the a-B$_{0.6}$Ga$_{0.4}$O$_{1.09}$N$_{0.27}$/Ge heterojunction was studied in ML-r2SCAN with hybrid band edges (remark: a learned potential made the glass; this method failed a lab check), where its conduction-edge offset (B$_{0.6}$Ga$_{0.4}$O$_{1.09}$N$_{0.27}$ minus Ge) equals 2.55 eV.

Within ML-r2SCAN with hybrid band edges, amorphous La0.7Be0.3O1.35 on 4H-SiC (remark: a learned potential made the glass; this method failed a lab check) is found to have a conduction-edge offset (La$_{0.7}$Be$_{0.3}$O$_{1.35}$ minus 4H-SiC) of 0.48 eV.

Within ML-r2SCAN with hybrid band edges, amorphous AlPO4 on 4H-SiC (remark: a learned potential made the glass; this method failed a lab check) is found to have a conduction-edge offset (AlPO$_4$ minus 4H-SiC) of 3.01 eV.

the a-Hf$_2$Nd$_2$O$_7$/SiGe$_3$ heterojunction was studied in ML-r2SCAN with hybrid band edges (remark: a learned potential made the glass; this method failed a lab check; 4f levels left out), where its conduction-edge offset (Hf$_2$Nd$_2$O$_7$ minus SiGe$_3$) equals 2.48 eV.

the a-La$_2$O$_3$/SiGe$_3$ heterojunction was studied in ML-r2SCAN with hybrid band edges (remark: a learned potential made the glass; this method failed a lab check), where its conduction-edge offset (La$_2$O$_3$ minus SiGe$_3$) equals 2.43 eV.

Within ML-r2SCAN with hybrid band edges, amorphous Si1O1.45N0.36 on SiGe3 (remark: a learned potential made the glass; this method failed a lab check) is found to have a conduction-edge offset (Si$_1$O$_{1.45}$N$_{0.36}$ minus SiGe$_3$) of 3.57 eV.

the a-Al$_2$Ge$_2$O$_7$/SiGe heterojunction was studied in ML-r2SCAN with hybrid band edges (remark: a learned potential made the glass; this method failed a lab check), where its conduction-edge offset (Al$_2$Ge$_2$O$_7$ minus SiGe) equals 1.16 eV.

Within ML-r2SCAN with hybrid band edges, the a-Ti$_{0.7}$Ga$_{0.3}$O$_{1.85}$/1L WSe$_2$ heterojunction (remark: a learned potential made the glass; this method failed a lab check) is found to have a conduction-edge offset (Ti$_{0.7}$Ga$_{0.3}$O$_{1.85}$ minus WSe$_2$) of -0.07 eV.